Surrogate-model predictions:

Calculations on the junction between Al0.375Ga0.625N and In0.125Al0.75Ga0.125N on a (0001) GaN substrate with ML-HSE06 + spin-orbit coupling (remark: this method failed a lab check) yield a valence band offset Ev(Al0.375Ga0.625N) − Ev(In0.125Al0.75Ga0.125N) of 0.1 eV.